Estimated by a model fitted to DFT

formula, functional, remark, work of separation [J/m²]
Pt₃Sn(111) bonded to BaO-terminated barium stannate (001), surrogate r2SCAN+rVV10, this method failed a lab check: a work of adhesion's change between two substrates, 0.76